Machine-learning estimates for materials that may not exist:

crystal, space group, case, method, remark, transition level above valence band (+1/0) [eV]
tetragonal MgGeAs2, "I-42d, no. 122", Al on the Mg site, ML-HSE, further charges may be stable, 1.54